Task: estimate the ML-r2SCAN+rVV10 result for Ba3Sr3Te2Se4 (space group Pmm2).
Answer: G 23.2 GPa

Task: estimate the ML-r2SCAN result for the ZrO2/crystalline AgHf interface (remark: a learned potential made the glass).
Answer: unrelaxed work of separation 3.42 J/m2

Task: estimate the ML-r2SCAN result for Zr3MoAl3 (space group C2/m).
Answer: formation enthalpy -0.38 eV atom⁻¹

Task: estimate the ML model of a learned potential result for amorphous Ag61Al28Ta11 oxide.
Answer: mass density ρm 4.66 g/cm3

Task: estimate the ML-r2SCAN result for orthorhombic Ba10Na6Pd3PtZn2 (space group Cmmm).
Answer: predicted bandgap 0.00 eV

Task: estimate the ML-PBEsol result for YZr4N4 (space group Cm).
Answer: G 124 GPa

Q: What does ML-r2SCAN give for the (010) surface of Ag2ZnIn2O5 (space group Cm)?
A: The VBM depth below vacuum is 5.42 eV.

Q: What does ML-r2SCAN+U give for monoclinic CrO8Sr4Ta (space group C2) (remark: without LO-TO splitting)?
A: The maximum zone-center phonon frequency (no LO-TO splitting) is 813 cm⁻¹.

Task: estimate the ML-r2SCAN result for tetragonal As2Cd3Li3P (space group P4/nmm).
Answer: bulk elastic modulus 50.0 GPa

Task: estimate the ML-r2SCAN+rVV10 with HSE06 band edges result for R32 Ni3Se2(10-11) on F-43m AlSb(110) (remark: this method failed a lab check).
Answer: φBn 1.03 eV

Task: estimate the ML-r2SCAN+rVV10 result for amorphous Sb8Se64Te28 (remark: a learned potential made the glass).
Answer: material density 4.96 g/cm3

Q: What does ML-r2SCAN+D4 give for orthorhombic CdCl2Sb2 (space group Imma) (temperature: 300)?
A: The isotope-pure κph at T = 300 K, averaged over directions (BTE, r2SCAN) is 1.36 W m⁻¹ K⁻¹.

Task: estimate the ML-r2SCAN result for S in Al at 800 K.
Answer: free energy change per solute atom on segregation from the bulk to grain boundaries -1.03 eV

Q: What does ML-r2SCAN+rVV10 with HSE06 band edges give for the Rb2TeCl6(100)/Sm2O2Se(01-11) heterojunction (remark: 4f levels left out)?
A: The VBO (Rb2TeCl6 − Sm2O2Se) is -1.58 eV.

Task: estimate the ML-r2SCAN result for a tetragonal CoFeIrPt(111) slab (space group P4/mmm).
Answer: surface energy 2.23 J/m2

Q: What does ML-r2SCAN give for a trigonal GaHo(11-22) slab (space group P3112)?
A: The work function Φ is 3.61 eV.

Task: estimate the ML-r2SCAN result for monoclinic Na2P3Pd5 (space group C2/c).
Answer: Drude plasma frequency 2.61 eV

Q: What does ML-r2SCAN give for glassy Y0.73B0.27O1.5 (remark: a learned potential made the glass)?
A: The static k value is 15.2.

Task: estimate the ML-r2SCAN result for orthorhombic Al4Co6Mg2Y15 (space group Immm).
Answer: bulk resistivity at room temperature 161 μΩ-cm

Task: estimate the ML-r2SCAN with hybrid band edges result for a Zr0.8Ga0.2O1.9 gate dielectric on InGaAs2 (remark: a learned potential made the glass; this method failed a lab check).
Answer: conduction band offset (Zr0.8Ga0.2O1.9 relative to InGaAs2) 2.35 eV

Task: estimate the ML model of a learned potential result for glassy Si0.82Ta0.18OxNy (N/(N+O) = 0.28).
Answer: mass density ρm 3.53 g/cm3

Task: estimate the ML-HSE06 with spin–orbit coupling result for a Ga0.8125Al0.1875Sb/Al0.25In0.75P heterostructure, coherently strained to (001)-oriented InAs0.5P0.5 (remark: this method failed a lab check).
Answer: CBO (In0.75Al0.25P − Al0.1875Ga0.8125Sb) -0.36 eV

Task: estimate the ML-r2SCAN+U result for LaGd2SnO6 (space group P1).
Answer: effective mass of electrons 3.1 m_e

Q: What does ML-r2SCAN with HSE06 band edges give for a Bi dopant on an O site in rhombohedral OP4 (space group R-3m) (remark: further charges may be stable)?
A: The ε(+1/0) − Ev is 0.54 eV.

Task: estimate the ML-r2SCAN result for SrZn15S16 (space group Pmn21) (remark: without LO-TO splitting).
Answer: maximum zone-center phonon frequency (no LO-TO splitting) 360 cm⁻¹

Task: estimate the ML-r2SCAN result for CoSb on amorphous ZrO2 (remark: a learned potential made the glass; this method failed a lab check).
Answer: effective gate work function φm,eff 4.71 eV

Task: estimate the ML-r2SCAN with HSE06's shift result for glassy Zr0.45Ta0.22Si0.19Al0.14O2.04 (remark: a learned potential made the glass; this method failed a lab check).
Answer: predicted optical gap E_opt from Tauc extrapolation 5.08 eV

Task: estimate the ML-r2SCAN+rVV10 result for a tetragonal Br32CoMg6MoSe40(100) slab (space group P-4).
Answer: surface energy 0.20 J/m2

Q: What does ML-r2SCAN give for a single arsenic impurity atom in bcc Sr?
A: The enthalpy of solution from the pure element is -1.93 eV.

Task: estimate the ML-r2SCAN result for a Pt3Pb/CdTe(001) stack.
Answer: specific interfacial energy 0.23 J/m2

Q: What does ML-DD-RSH-CAM give for Li on Ca's site in Ca6ZrO8 (space group Fm-3m) (remark: further charges may be stable)?
A: The acceptor ionization energy (0/-1) is 2.12 eV.

Q: What does ML-r2SCAN+rVV10 give for Ir(111) on top of CaTiO3(001) (remark: this method failed a lab check)?
A: The ideal work of separation (W_sep) is 1.14 J/m2.